None of the values below was calculated or measured; each is a machine-learned estimate of what the named method would yield. Some random noise has been added.

The short answer is that the ML-HSE06 interstitial-to-cluster binding energy for an interstitial Sc atom added to a monovacancy with four Be substituted in its first shell in silicon (remark: all defects neutral) is 2.4 eV.
For the sequential binding energy (energy with which the preformed neutral cluster holds one further neutral interstitial) of a cluster of two Ga substituted next to a vacancy in Si with an interstitial Ru atom attached, ML-HSE06 yields 2.8 eV.
The ML-HSE06 value of the interstitial detachment energy (cost of moving the added interstitial far from the cluster, all species neutral) for silicon containing an interstitial Zn atom attached to a dopant-vacancy complex of composition Se2V is 3.8 eV.
If you need the relaxed separation energy per unit area for a layer of Os(0001) on a substrate of MoN(10-10) (δ-MoN structure) with 0.85 ML of B sandwiched between them (remark: this method has passed no lab check, and failed one on pairs that react), ML-r2SCAN+rVV10 gives 3.21 J/m².
Within ML-r2SCAN, the dopant segregation energy for the Ni interstitial at the buried interface of Cd (hcp)-covered Ge(001) (remark: an idealized interface) comes to -1.2 eV.
ML-r2SCAN best-site segregation energy for the F interstitial at the Er5Si3/Si(111) interface (remark: an idealized interface): -4.5 eV.
Note that the ML-r2SCAN interfacial dopant segregation energy for interstitial Cl at the buried interface of GdSi2 (ThSi2 type)-covered Si(001) (remark: an idealized interface) is -6.24 eV.
Next is a complex of an interstitial W atom and a single S interstitial at nearest-neighbour separation in SiGe, ordered as zinc blende (the real alloy is random), where ML-HSE06 puts the neutral-pair binding energy at about 0.7 eV.
Our ML-HSE06 estimate of the pair dissociation energy (energy needed to split the neutral pair into isolated neutral defects) for Ru at an interstitial site and an interstitial Mn atom in adjacent positions in the SiGe lattice is 1.3 eV.
Result for a vacancy with one Sn and one Mg on neighbouring lattice sites in germanium (remark: all defects neutral), ML-HSE06 level, total binding energy: about 2.20 eV.
Modelling the vacancy-dopant cluster Ge3PV in silicon (remark: all defects neutral) with ML-HSE06, one finds that the overall binding energy is 2.9 eV.
ML-HSE06 predicts the neutral complex binding energy for C at a site normally held by Ge as a nearest neighbour of a single Zr atom replacing Ge in SiGe to be 0.5 eV.
